Estimated by a model fitted to DFT

According to ML-r2SCAN+rVV10, Co2MnSi(110) [Fm-3m] on Cr3C2(001) [Pnma] has a work of separation of 4.44 J/m².

At the ML-r2SCAN+rVV10 level, MoP(10-10) [P-6m2] on LaZn5(11-21) [P6/mmm] shows a work of separation of 2.34 J/m².

At the ML-r2SCAN+rVV10 level, Rh(111) [Fm-3m] on TlBiTe2(0001) [R-3m] (remark: this method failed a lab check: work of separation) shows a work of separation of 1 J/m².

According to ML-r2SCAN+rVV10, V2AlC(0001) [P63/mmc] on KMgF3(110) [Pm-3m] (remark: this method failed a lab check: work of separation) has a work of separation of 0.87 J/m².

According to ML-r2SCAN+rVV10, Ti2N(210) [P42/mnm] on La10Si8O3(10-10) [P6/mmm] has a work of separation of 2.62 J/m².

At the ML-r2SCAN+rVV10 level, TiB2(0001) [P6/mmm] on VH2(111) [Fm-3m] shows a work of separation of 4.84 J/m².

According to ML-r2SCAN+rVV10, RuAl(110) [Pm-3m] on TlI(001) [Cmcm] (remark: this method failed a lab check: work of separation) has a work of separation of 1.12 J/m².

At the ML-r2SCAN+rVV10 level, Ca(111) on TaN(11−20) (ε-TaN structure) (remark: this method has passed no lab check, and failed one on pairs that react) shows a work of separation of 2.22 J/m².

According to ML-r2SCAN+rVV10, TiSe2(0001) [P-3m1] on Zr2Se(010) [Pnnm] has a work of separation of 1.95 J/m².

At the ML-r2SCAN+rVV10 level, Co(100) [Fm-3m] on PbF2(111) [Fm-3m] (remark: this method failed a lab check: work of separation) shows a work of separation of 0.78 J/m².

At the ML-r2SCAN+rVV10 level, Au(111) [Fm-3m] on SrPd2(111) [Fd-3m] shows a work of separation of 2.16 J/m².

According to ML-r2SCAN+rVV10, IrO2(110) [P42/mnm] on K2O(110) [Fm-3m] (remark: this method failed a lab check: work of separation) has a work of separation of 2.08 J/m².

According to ML-r2SCAN+rVV10, Cmcm ScSi(010) on P4/mbm Mo3B2(100) has a work of separation of 3.12 J/m².

According to ML-r2SCAN+rVV10, Sn(100) deposited on PtCoO2(11−20) (remark: this method has passed no lab check, and failed one on pairs that react) has a work of separation of 1.96 J/m².

At the ML-r2SCAN+rVV10 level, Pt2Te3(0001) [R-3m] on TmTl(111) [Pm-3m] shows a work of separation of 1.65 J/m².

According to ML-r2SCAN+rVV10, Pd7Se4(010) [P21212] on FeNi3(100) [Pm-3m] has a work of separation of 2.95 J/m².

At the ML-r2SCAN+rVV10 level, Pm-3m YbPd(111) on I41/amd Mo2N(001) shows a work of separation of 2.88 J/m².

At the ML-r2SCAN+rVV10 level, CuCrO2(11-20) [R-3m] on NaBr(100) [Fm-3m] shows a work of separation of 0.47 J/m².

At the ML-r2SCAN+rVV10 level, CaGa4O7(100) [C2/c] on WS2(0001) [P63/mmc] shows a work of separation of 0.46 J/m².

At the ML-r2SCAN+rVV10 level, ZnGa2O4(111) [Fd-3m] on SrZnO2(001) [Pnma] shows a work of separation of 2.03 J/m².

At the ML-r2SCAN+rVV10 level, Ti(10-11) [P63/mmc] on Ti3AlN(111) [Pm-3m] shows a work of separation of 4.93 J/m².

At the ML-r2SCAN+rVV10 level, Ce(001) deposited on Ti-ended Ti5Si3(0001) (remark: this method has passed no lab check, and failed one on pairs that react) shows a work of separation of 2.71 J/m².

According to ML-r2SCAN+rVV10, PrMg(110) [Pm-3m] on LaFeO3(100) [Pnma] (remark: this method failed a lab check: work of separation) has a work of separation of 2.47 J/m².

According to ML-r2SCAN+rVV10, VB2(10-11) [P6/mmm] on WB(001) [I41/amd] has a work of separation of 3.61 J/m².

According to ML-r2SCAN+rVV10, TaSi2(0001) [P6422] on Ni3Si(100) [Pm-3m] has a work of separation of 5.58 J/m².

According to ML-r2SCAN+rVV10, Co2FeAl(100) [Fm-3m] on PdTe(10-10) [P63/mmc] has a work of separation of 2.37 J/m².

According to ML-r2SCAN+rVV10, Pm-3m BaZrO3(110) on Fd-3m Lu2Ti2O7(110) has a work of separation of 1.51 J/m².

At the ML-r2SCAN+rVV10 level, ZrSi(010) [Cmcm] on HgIn(10-14) [R-3m] shows a work of separation of 1.48 J/m².

At the ML-r2SCAN+rVV10 level, Pm-3m TbZn(110) on Pnma PtSi(100) shows a work of separation of 3.08 J/m².

According to ML-r2SCAN+rVV10, Mg(0001) on ZrO2(111) (baddeleyite structure) (remark: this method failed a lab check: a work of adhesion's change between two substrates) has a work of separation of 0.8 J/m².

At the ML-r2SCAN+rVV10 level, Ba3W2O9(01-12) [R-3c] on Cu2GeS3(010) [Cc] shows a work of separation of 0.68 J/m².

According to ML-r2SCAN+rVV10, NdZn(110) [Pm-3m] on PtTe(0001) [R-3m] has a work of separation of 1.66 J/m².